ML-r2SCAN shifted to the HSE06 gap gives Bi4SrO8 (space group P1) a n(0) of 2.37.
ML-r2SCAN shifted to the HSE06 gap predicts that AcAlO3 (space group Pnma) has a n(0) of 1.98.
ML-r2SCAN+rVV10 shifted to the HSE06 gap gives K2LaBiTe4 (space group P2/m) a n(0) of 2.85.
ML-r2SCAN+rVV10 shifted to the HSE06 gap gives Ca12H10CoN2O6 (space group C2/c) a n(0) of 1.93.
ML-r2SCAN+rVV10 shifted to the HSE06 gap predicts that C12H14N2NiO4 (space group C2/c) has a n(0) of 1.69.
ML-r2SCAN shifted to the HSE06 gap predicts that trigonal KIn2VN4 (space group No. 152) has a n(0) of 2.48.
ML-r2SCAN+U shifted to the HSE06 gap gives rhombohedral Co5AlO8 (space group No. 166) a n(0) of 2.26.
ML-r2SCAN+rVV10 shifted to the HSE06 gap predicts that triclinic C11H10Cu2I2N2Pd (space group No. 2) has a n(0) of 2.08.
ML-r2SCAN+U+rVV10 shifted to the HSE06 gap gives triclinic NiPdBr4 (space group No. 2) a n(0) of 2.26.
ML-r2SCAN+rVV10 shifted to the HSE06 gap gives TeH14C6SN2O4 (space group P212121) a n(0) of 1.73.
ML-r2SCAN shifted to the HSE06 gap gives orthorhombic NaLa2AgO2S2 (space group No. 19) a n(0) of 2.25.
ML-r2SCAN shifted to the HSE06 gap gives YAgO2 (space group Imma) a n(0) of 2.12.
ML-r2SCAN+rVV10 shifted to the HSE06 gap gives rhombohedral Sr2LaGaTe5 (space group No. 166) a n(0) of 2.74.
ML-r2SCAN+U shifted to the HSE06 gap gives monoclinic Fe2NpMoS6 (space group No. 12) a n(0) of 3.65.
ML-r2SCAN+rVV10 shifted to the HSE06 gap predicts that trigonal Tl2CdBr4 (space group No. 150) has a n(0) of 2.10.
ML-r2SCAN+rVV10 shifted to the HSE06 gap gives monoclinic Sc4MnSe7 (space group No. 8) a n(0) of 2.91.
ML-r2SCAN shifted to the HSE06 gap gives monoclinic Rb3YbF6 (space group No. 12) a n(0) of 1.370.
ML-r2SCAN shifted to the HSE06 gap gives monoclinic K3Rb3Re2O10 (space group No. 15) a n(0) of 1.81.
ML-r2SCAN shifted to the HSE06 gap gives orthorhombic Ac3VS7 (space group No. 20) a n(0) of 3.00.
ML-r2SCAN shifted to the HSE06 gap predicts that Li2W2O7 (space group P21/c) has a n(0) of 2.07.
ML-r2SCAN shifted to the HSE06 gap gives Gd14MgN7Cl23 (space group C2) a n(0) of 1.96.
ML-r2SCAN+rVV10 shifted to the HSE06 gap predicts that monoclinic KScMgS3 (space group No. 11) has a n(0) of 2.14.
ML-r2SCAN shifted to the HSE06 gap gives monoclinic YDyO4 (space group No. 15) a n(0) of 1.93.
ML-r2SCAN shifted to the HSE06 gap gives orthorhombic Na3MoO3N (space group No. 31) a n(0) of 1.78.